Cr5Ni5Rh2 [C2/m]
functional: ML-r2SCAN
estimated band gap: 0.00 eV

La2GeO4Se [Pbcm], (010) surface, from the bulk band edges
functional: ML-r2SCAN
ionization potential: 5.12 eV

cesium tetraiodomercurate(II) (Cs<sub>2</sub>HgI<sub>4</sub>) [P2<sub>1</sub>/m]
functional: ML-r2SCAN
electronic permittivity: 3.57

hexagonal LaGa<sub>2</sub>(10-11)/hexagonal Lu(10-11)
functional: ML-r²SCAN+rVV10
remark: this method failed a lab check
work of separation: 2.35 J/m²